Estimated by a model fitted to DFT

surrogate r2SCAN predicts that Re_Al–V_Al pair carrying total charge +1 in AlN (wurtzite) has a migration barrier of 3.09 eV.
ML-r2SCAN gives I interstitial [-1] in wurtzite ZnO a hopping barrier for long-range diffusion of 0.92 eV.
surrogate HSE06 gives interstitial zirconium diffusion in Cu2O [Pn-3m] (cuprite, charge +4) an energy barrier for diffusion (excluding formation) of 1.03 eV.
ML-r2SCAN gives As_C + V_C complex carrying total charge 0 in SiC (4H) a migration enthalpy of 4.63 eV.
ML-estimated r2SCAN predicts that vacancy-mediated Hf_Pt (V_Pt partner) in Pt (fcc) has a rate-limiting migration barrier of 1.59 eV.
ML-predicted HSE06 predicts that diffusing N interstitials in the -1 charge state in HfSiO4 (zircon-type) has a migration barrier of 1.37 eV.
estimated HSE06 predicts that Cu_int in the +2 charge state in bixbyite Sc2O3 has a migration enthalpy of 1.32 eV.
estimated HSE06 predicts that Sb on interstitial sites in charge state -1 in β-Si3N4 has a rate-limiting migration barrier of 0.3 eV.
surrogate r2SCAN predicts that vacancy-assisted Ba on Al sites (with V_Al) in charge state -4 in α-Al2O3 has a migration enthalpy of 2.77 eV.
ML-predicted r2SCAN gives Li_N with a neighbouring V_N in WC-type TaN a migration barrier of 4.18 eV.
ML-predicted r2SCAN gives Ta_i(0) in GaP [F-43m] (zinc-blende) a migration enthalpy of 1.61 eV.
ML-estimated r2SCAN gives P_O with a neighbouring V_O [+1] in TiO2 (anatase) a diffusion barrier of 2.03 eV.